# Properties predicted by machine learning for materials that may not exist (not calculations)

We ran ML-r2SCAN on the crystalline W$_{3}$Al/amorphous Al$_{2}$O$_{3}$ interface (remark: a learned potential made the glass) and found that its unrelaxed W$_{ad}$ is 2.42 J/m².